# Values estimated by a neural network for materials that may not exist

According to ML-DFT (r2SCAN), Si(110) covered by RhTe2, with interfacial Pt has an interfacial energy of 0.00 J/m2.
At the ML-r2SCAN+rVV10 with HSE06 band edges level, La on Hf's site in HfS2 [P-3m1] (in the growth that favours it most) (remark: further charges may be stable) shows a formation energy with the Fermi level at midgap of 1.70 eV.
According to ML-DFT (r2SCAN), ZrW3B4 [Imm2] has an estimated bandgap of 0.00 eV.
At the ML-hybrid DFT (HSE06) level, LiAlB14 [Imma] shows an electronic dielectric constant of 7.92.
According to ML-hybrid DFT (HSE06), Cs16K2Ti4O17 [P-1] has an estimated bandgap of 3.56 eV.
According to ML-HSE06 with spin–orbit coupling, the interface of InP with Al0.8125Ga0.1875As0.4375Sb0.5625, coherently strained to (001)-oriented InP (remark: this method failed a lab check) has a conduction band step from InP to Al0.8125Ga0.1875As0.4375Sb0.5625 of 0.69 eV.
At the ML-DFT (r2SCAN) level, the (01-15) surface of Pd3Pb2S2 [R-3m] shows an E_vac − EF of 4.52 eV.
At the ML-r2SCAN with HSE06 band edges level, Si(100) covered by YAg (remark: this method failed a lab check) shows an n-type barrier height of 0.07 eV.
According to ML-DFT (r2SCAN), triclinic Y7Nb3O18 [P-1, no. 2] has a conduction-band effective mass of 5.9 m_e.
At the ML-DFT (r2SCAN) level, orthorhombic Pt2CuGe [Cmcm, no. 63] shows a rigidity modulus of 49 GPa.
At the ML-hybrid DFT (HSE06) level, triclinic C15H30O4 [P1, no. 1] shows an estimated bandgap of 6.69 eV.
According to ML-hybrid DFT (HSE06), Cl_{O} in trigonal BaMnIrO6 [P312, no. 149] (remark: further charges may be stable) has a trap level Et − Ev (1-/0) of 1.82 eV.
At the ML-DFT (r2SCAN) level, cubic SrTi31C32 [Pm-3m, no. 221] shows a formation enthalpy of -0.86 eV/atom.
According to ML-HSE06 with spin–orbit coupling, the interface of In0.625Ga0.375As0.875Sb0.125 with Ga0.375Al0.625Sb, coherently strained to (110)-oriented GaSb (remark: this method failed a lab check) has a conduction band step from In0.625Ga0.375As0.875Sb0.125 to Al0.625Ga0.375Sb of 1.41 eV.
At the ML-hybrid DFT (HSE06) level, monoclinic Cr4Ni5Ge6Se2O29 [C2/m, no. 12] shows an electronic dielectric constant of 4.29.
At the ML-r2SCAN+U level, monoclinic CaMnBr4 [C2/m, no. 12] shows a formation enthalpy of -1.78 eV/atom.
At the ML-DFT (r2SCAN) level, monoclinic RuPAs [P21/c, no. 14] shows an estimated bandgap of 0.51 eV.
According to ML-r2SCAN+U, monoclinic CoTi7O16 [P21/m, no. 11] has a compression modulus of 199 GPa.
According to ML-DFT (r2SCAN), rhombohedral Ba2Si3P12Ru2Pt8 (0001) [R-3, no. 148] (from the bulk band edges) has an ionisation energy of 3.92 eV.
At the ML-r2SCAN+rVV10 level, bilayer VSiSe3 (remark: this method failed a lab check) shows a reversible work of separation per unit interface area of 0.281 J/m2.
At the ML-HSE06 with spin–orbit coupling level, the interface of In0.125Ga0.875As0.1875Sb0.8125 with InSb0.5P0.5, coherently strained to (110)-oriented GaSb (remark: this method failed a lab check) shows a valence band step from InP0.5Sb0.5 to In0.125Ga0.875As0.1875Sb0.8125 of 0.25 eV.
At the ML-QSGW level, rhombohedral KSr6O6F [R-3, no. 148] shows an estimated bandgap of 7.36 eV.
According to ML-r2SCAN with hybrid band edges, Sn0.1Ti0.9O2/4H-SiC (remark: a learned potential made the glass; this method failed a lab check) has a conduction band step from 4H-SiC to Ti0.9Sn0.1O2 of -0.37 eV.
According to ML-DFT (r2SCAN), trigonal KNaInSbF10 [P-31c, no. 163] has a conduction-band effective mass of 0.88 m_e.
At the ML-DFT (r2SCAN) level, tetragonal Co2ScPd4Ge3 [P-4m2, no. 115] shows a rigidity modulus of 41.5 GPa.
At the ML-r2SCAN+rVV10 level, monolayer SnS on Mo(110) shows an unrelaxed W_sep of 3.93 J/m2.
At the ML-r2SCAN+rVV10 level, P63/mmc Ta2AlC(0001) on R-3c GaF3(01-12) (remark: this method failed a lab check) shows a work of separation (WoS) of 2.17 J/m2.
According to ML-r2SCAN+rVV10 with HSE06 band edges, the Ni(111)/monolayer PtTe2 junction (remark: this method failed a lab check) has an n-type barrier height of 1.00 eV.
At the ML-r2SCAN with HSE06 band edges level, Cl_{O} in triclinic C20H15I2NO [P-1, no. 2] (remark: further charges may be stable) shows a trap level Et − Ev (0/1+) of 1.07 eV.
At the ML-r2SCAN+rVV10 level, monolayer HfS2 on Nb(110) shows an unrelaxed W_sep of 2.47 J/m2.
At the ML-r2SCAN+rVV10 level, a-(SiO2)0.67(HfO2)0.33 (remark: a learned potential made the glass) shows an energy of formation ΔEf of -3.17 eV/atom.
At the ML-DFT (r2SCAN) level, amorphous Co50W31P10Ga9 (remark: a learned potential made the glass; the modulus is about 15% above a fully relaxed glass's) shows a Young's modulus (Y) of 184 GPa.